# ML estimates for known or invented materials

## interface of Mg0.0625Cd0.0625Zn0.875O with Mg0.3125Cd0.0625Zn0.625O, (0001) orientation, at the in-plane lattice constant of GaN
ML-HSE06+SOC results
remark: this method failed a lab check
barrier height for holes going from Mg0.0625Cd0.0625Zn0.875O to Mg0.3125Cd0.0625Zn0.625O: 0.2 eV

## interface of AlxGa1−xAs (x = 0.375) with Al0.8125Ga0.1875As0.875P0.125, (110) orientation, at the in-plane lattice constant of Ge
ML-HSE06+SOC results
remark: this method failed a lab check
barrier height for holes going from Al0.375Ga0.625As to Al0.8125Ga0.1875As0.875P0.125: 0.3 eV

## interface of Al0.5Ga0.5As0.0625Sb0.9375 with GaSb, (110) orientation, at the in-plane lattice constant of GaSb
ML-HSE06+SOC results
remark: this method failed a lab check
barrier height for holes going from Al0.5Ga0.5As0.0625Sb0.9375 to GaSb: -0.3 eV

## interface of Hg0.6875Zn0.1875Cd0.125S0.1875Te0.8125 with MgTe, (001) orientation, at the in-plane lattice constant of ZnS
ML-HSE06+SOC results
remark: this method failed a lab check
barrier height for holes going from Hg0.6875Zn0.1875Cd0.125S0.1875Te0.8125 to MgTe: 0.8 eV

## interface of InxGa1−xN (x = 0.25) with AlxGa1−xN (x = 0.3125), (10−10) orientation, at the in-plane lattice constant of AlN
ML-HSE06+SOC results
remark: this method failed a lab check
barrier height for holes going from In0.25Ga0.75N to Al0.3125Ga0.6875N: 0.6 eV

## interface of In0.875Al0.125As0.25P0.75 with In0.6875Ga0.3125As0.6875P0.3125, (001) orientation, at the in-plane lattice constant of InP
ML-HSE06+SOC results
remark: this method failed a lab check
barrier height for holes going from In0.875Al0.125As0.25P0.75 to In0.6875Ga0.3125As0.6875P0.3125: -0.3 eV

## interface of In0.1875Al0.8125As0.5625Sb0.4375 with CdxMg1−xSe (x = 0.375), (001) orientation, at the in-plane lattice constant of GaSb
ML-HSE06+SOC results
remark: this method failed a lab check
barrier height for holes going from In0.1875Al0.8125As0.5625Sb0.4375 to Cd0.375Mg0.625Se: 1.5 eV

## interface of InxGa1−xAs (x = 0.75) with In0.5625Ga0.4375As0.8125P0.1875, (110) orientation, at the in-plane lattice constant of InP
ML-HSE06+SOC results
remark: this method failed a lab check
barrier height for holes going from In0.75Ga0.25As to In0.5625Ga0.4375As0.8125P0.1875: 0.2 eV